Estimates from a network trained on simulations for known or invented materials (not simulated directly):

Q: What does ML-GW (G₀W₀@r2SCAN) give for MgSr2Se3 (space group Imm2)?
A: The estimated band gap is 3.88 eV.

Q: What does ML-HSE06 give for Ba2YWO6 (space group C2/m)?
A: The estimated band gap is 0.98 eV.

Task: estimate the ML-HSE06 result for Rb2MnF8 (space group C2/m).
Answer: estimated band gap 2.47 eV

Q: What does ML-HSE06 give for Hf6AuAl2 (space group C2/m)?
A: The estimated band gap is 0.00 eV.

Task: estimate the ML-HSE06 result for BaPuO2N (space group P4/mmm).
Answer: estimated band gap 1.94 eV

Q: What does ML-HSE06+D3 give for Cs4GaCu3Te5 (space group Cmcm)?
A: The estimated band gap is 2.06 eV.

Q: What does ML-G0W0 with spin-orbit coupling give for MgBe3Te4 (space group I-42m)?
A: The estimated band gap is 3.16 eV.

Task: estimate the ML-HSE06 result for scandium tungstate (space group C2/c).
Answer: estimated band gap 5.13 eV

Q: What does ML-HSE06 give for PdCa2Au15In2 (space group Pm)?
A: The estimated band gap is 0.00 eV.

Q: What does ML-HSE06 give for Sr2TiSnO6 (space group R3)?
A: The estimated band gap is 4.81 eV.

Task: estimate the ML-HSE06 result for Ba2CaSb2Te9As6 (space group P21/c).
Answer: estimated band gap 1.16 eV

Task: estimate the ML-HSE06 result for Na2HgTe2 (space group Ibam).
Answer: estimated band gap 1.35 eV

Q: What does ML-HSE06 give for NaGeB3 (space group R-3m)?
A: The estimated band gap is 2.88 eV.

Task: estimate the ML-DD-r2SCANH with spin-orbit coupling result for Ga2Ge2O7 (space group P21/c).
Answer: estimated band gap 6.22 eV

Q: What does ML-HSEsol give for Y6O8S (space group P21)?
A: The estimated band gap is 4.73 eV.

Q: What does ML-HSE06 give for Sn3CoPt2O9 (space group P-3m1)?
A: The estimated band gap is 0.08 eV.

Q: What does ML-HSE06 give for LiCo3In2S8 (space group Imm2)?
A: The estimated band gap is 1.72 eV.

Q: What does ML-HSE06 give for Ca3Bi2Sb4Se6F12 (space group I4/mmm)?
A: The estimated band gap is 1.05 eV.

Q: What does ML-GW (G₀W₀@HSE06) give for HfTi2O5 (space group Cmc21)?
A: The estimated band gap is 2.25 eV.

Q: What does ML-HSE06 give for Mn6O11(OH) (space group Cc)?
A: The estimated band gap is 1.72 eV.

Task: estimate the ML-HSE06 result for C22H8F8I4 (space group P-1).
Answer: estimated band gap 3.74 eV

Task: estimate the ML-HSE06 result for Sr2YS3 (space group P-3m1).
Answer: estimated band gap 0.00 eV

Task: estimate the ML-HSE06 result for La3Bi5Tc8O40 (space group P1).
Answer: estimated band gap 3.08 eV

Q: What does ML-HSE06 give for Ni2CrS4 (space group P1)?
A: The estimated band gap is 0.19 eV.